Values estimated by a neural network

Task: estimate the ML-r²SCAN+U and HSE06 result for SrAl4O10 [Cm].
Answer: largest effective e31 of a substrate-clamped film 1.0 C/m2